ML-r2SCAN+rVV10 predicts that tetragonal CoPt(001)/tetragonal GeO₂(100) (remark: this method failed a lab check) has a work per unit area to separate the interface into two free surfaces of 2.0 J/m^2.

ML-r2SCAN predicts that Zr₂V₃Ca₄ (space group P2₁/c, #14) has an ωp of 1.4 eV.

ML-r2SCAN+rVV10 with HSE06 band edges predicts that a film of cubic Ba₂MgWO₆(110) on cubic GaAs(100) has a VBO (Ba₂MgWO₆ − GaAs) of -3.5 eV.

ML-HSE06 + SOC predicts that the Al₀.₇₅Ga₀.₂₅As₀.₈₇₅Sb₀.₁₂₅/Ge₀.₂₅Si₀.₇₅ interface, strained to Si₀.₈₇₅Sn₀.₁₂₅ (001) (remark: this method failed a lab check) has a VBO (Al₀.₇₅Ga₀.₂₅As₀.₈₇₅Sb₀.₁₂₅ − Si₀.₇₅Ge₀.₂₅) of -0.1 eV.

ML-r2SCAN+rVV10 with HSE06 band edges predicts that P63/mmc AuSn(10-11) on I-42d CdSnAs2(110) (remark: this method failed a lab check) has an electron injection barrier of -0.3 eV.

ML-DD-RSH-CAM gives an O vacancy defect in Sr₂Mg(BO₃)₂ (space group R3̄m, #166) (remark: further charges may be stable) a transition level ε(+/0) measured from the VBM of 4.8 eV.

ML-LDA gives a (112̄1)-oriented Ag₃CuGe₃Ga₂ surface (space group P6̄2m, #189) a specific surface energy of 0.8 J/m^2.

ML-r2SCAN predicts that TaHg3BPdO8 (space group P-1) has a bulk modulus B of 72 GPa.

ML-DD-r2SCANH with spin-orbit coupling predicts that Li₂CdSnSe₄ (space group Pc, #7) has a predicted electronic band gap of 3.0 eV.

ML-r2SCAN gives Mg3As2Ge2 (space group C2/m) an ωp of 2.5 eV.

an ML model of the study of adsorption in HSE06+D4 (starting from r2SCAN's structures) gives the (11-22) surface of HoIr3B2 (space group P6/mmm) an energy of adsorption of CO from the D4-corrected HSE06 hybrid functional of -2.5 eV.

ML-r2SCAN predicts that La5Al3Co4NiSb4 (space group P3m1) has a predicted electronic band gap of 0.0 eV.